Predictions of a model fitted to DFT for possibly hypothetical materials

Crystal; Symmetry; Method; Remark; Result
amorphous Si20.7La12.3Al5.4O49.3N12.3; -; ML-r²SCAN; a learned potential made the glass; energy of formation -2.83 eV/atom
MoPd4Pt; P2/m; ML-r²SCAN; -; modulus of elasticity in shear 82 GPa